Surrogate-model predictions

Formula	Space group	Case	Method	Result
HfZrO4	Pc	Br on O's site next to Te on O's site, an ordered alloy	ML-estimated hybrid DFT (HSE06)	E_b (isolated defects minus complex) for (Br_O–Te_O)^{•••••} formed from Br_O^{•} + Te_O^{••••} 0.11 eV
rutile germanium(IV) oxide	#136	Be-Fe pair (Be_Ge–Fe_i)	ML-predicted hybrid DFT (HSE06)	E_b (isolated defects minus complex) for (Be_Ge–Fe_i)^{×} formed from Be_Ge′′ + Fe_i^{••} 3.01 eV